ML-r²SCAN gives MnBeSe2 in I-42d an electron band mass of 1.83 mₑ.

ML-r²SCAN predicts that SnPb3Te4 in Cmmm (remark: without LO-TO splitting) has a highest optical phonon frequency at Γ of 113 cm^-1.

ML-r²SCAN gives the (110) surface of Al2Co in I4/mmm an electron work function of 4.58 eV.

ML-r2SCAN+U, with HSE06's ε∞ gives PtNiRa2O6 in P-3m1 a static relative permittivity of 13.5.

ML-r2SCAN+rVV10 gives amorphous Mg51Ta30Al19 oxide (remark: a learned potential made the glass) a mass per unit volume of 5.37 g/cc.

an ML model of a dielectric-dependent hybrid + SOC predicts that the interface of SrSnO3 with LaScO3, coherently strained to (001)-oriented SrTiO3 (remark: this method failed a lab check) has a valence band discontinuity ΔEv (positive if higher in the first layer) of -0.84 eV.

ML-r2SCAN+rVV10 gives the (2-1-11) surface of CuMnTiZrSi2 in P31m a surface energy γ of 2.19 J m⁻².

ML-GGA-PBEsol gives Al2Pt2La in P4/nmm a modulus of elasticity in shear of 24.7 GPa.

ML-r2SCAN with HSE06 band edges gives F on O's site in SrNb2O4 in Pbcm (in the growth that favours it most) (remark: further charges may be stable) a midgap formation energy of 1.63 eV.

ML-r2SCAN+rVV10 predicts that the Al(110)–ML SnS2 interface has an energy per unit area to separate the interface into unrelaxed slabs of 7.56 J m⁻².

ML-r2SCAN with HSE06 band edges gives Fe_Mg in WMgCa2O6 in Pmn2_1 (remark: further charges may be stable) an E(+1/0) - E_VBM of 3.47 eV.

ML-HSE06 + SOC predicts that the interface of Al0.8125Ga0.1875As0.1875Sb0.8125 with AlSb0.75As0.25, coherently strained to (001)-oriented InAs (remark: this method failed a lab check) has a conduction band discontinuity ΔEc (positive if higher in the second layer) of -0.09 eV.